Calculated results with some random noise added

compound; space group; case; method; E_bind ((Y_Hf–H_i)⁺¹ from Y_Hf⁰ + H_i⁺¹, > 0 is attractive) [eV]
monoclinic HfO2; P2_1/c; Y-H pair (Y_Hf–H_i); approximate HSE06 hybrid DFT; -0.29